- Ca2La2Mg2Ta (R-3m): ML-r²SCAN ε_1 at 633 nm -9.3
- PdLa (P63/mmc): ML-r²SCAN ε_1 at 633 nm -1.4
- Ba2Pd3VGe4 (P-4m2): ML-r²SCAN ε_1 at 633 nm -2.8
- Sc3Ga2Te6 (C2/m): ML-r2SCAN+rVV10 ε_1 at 633 nm 15.3
- BaZrPt2Zn (I-4m2): ML-r²SCAN ε_1 at 633 nm 2.1
- LaPtAs4 (R3m): ML-r²SCAN ε_1 at 633 nm 9.0
- Pd3Sr2 (P21/m): ML-r²SCAN ε_1 at 633 nm 0.5
- Hf2NiPdCu2Al2 (P-4m2): ML-r²SCAN ε_1 at 633 nm -1.1
- In4Cu2Hg9Pd9 (P4/mmm): ML-r²SCAN ε_1 at 633 nm -9.2
- ScTi4B6 (Cmmm): ML-r²SCAN ε_1 at 633 nm 5.5
- ZrMnPt2 (I4/mmm): ML-r²SCAN ε_1 at 633 nm 9.4
- Zr12RhIn3 (P4/mmm): ML-r²SCAN ε_1 at 633 nm -5.9
- YAuSn3 (Cmmm): ML-r²SCAN ε_1 at 633 nm -3.6
- Hf2TaZn6 (P6/mmm): ML-r²SCAN ε_1 at 633 nm 1.9
- TiCo2BPtN2 (Pmmn): ML-r²SCAN ε_1 at 633 nm 3.3
- Sc4In (I4/m): ML-r²SCAN ε_1 at 633 nm -3.3
- MgFePt2 (P4/mmm): ML-r²SCAN ε_1 at 633 nm -2.7
- Ni5RuGa6 (Cmmm): ML-r²SCAN ε_1 at 633 nm -0.7
- Y5SiSe5 (C2/m): ML-r2SCAN+rVV10 ε_1 at 633 nm 6.5
- SrInPd (P4/nmm): ML-r²SCAN ε_1 at 633 nm -10.1
- Sr26Ag6Ir5 (Cmc21): ML-r2SCAN+rVV10 ε_1 at 633 nm -5.7
- MgAsRhGe2 (I-4m2): ML-r²SCAN ε_1 at 633 nm 3.1
- Mg36Zn2In2Ni6Ir3 (P-42m): ML-r²SCAN ε_1 at 633 nm -14.1
- CoNi4Pt3 (P4/mmm): ML-r²SCAN ε_1 at 633 nm -16.0